ML estimates for known or invented materials:

Task: estimate the ML-r2SCAN+rVV10 with HSE06 band edges result for S on Se's site in Bi2SeS2 in R3m (in the growth that favours it most) (remark: further charges may be stable).
Answer: E_form (EF at midgap) -0.03 eV

Task: estimate the ML-r²SCAN result for Ga2TiGe in P63/mmc.
Answer: shear modulus 49 GPa

Q: What does ML-r2SCAN+rVV10 give for the VN (100)/single-layer MoS2 contact?
A: The work of separation without relaxation is 0.68 J/m².

Q: What does ML-r2SCAN+rVV10 give for Mg2Fe3Pd in R-3m, #166?
A: The bulk modulus B0 is 108 GPa.

Q: What does ML-r2SCAN+rVV10 give for SrYCuTeS2 in Cmcm, #63?
A: The ΔEf is -1.75 eV per atom.

Task: estimate the ML model of a dielectric-dependent hybrid+SOC result for Ba0.5Pb0.5Ti0.75Ge0.25O3/AgSbO3 on La0.5Y0.5Ga0.25Sc0.75O3(001) (remark: this method failed a lab check).
Answer: valence band lineup (Ba0.5Pb0.5Ti0.75Ge0.25O3 measured from AgSbO3) 0.12 eV

Task: estimate the ML-r2SCAN+rVV10 result for melt-quenched amorphous Si27C47H26 (at.%, mass density 2.592 g cm⁻³) (remark: a learned potential made the glass).
Answer: Young's modulus E 246 GPa

Task: estimate the ML-RPBE result for a (100)-oriented pyrochlore Y2V2O7 surface.
Answer: RPBE ΔE_ads(*S) -0.54 eV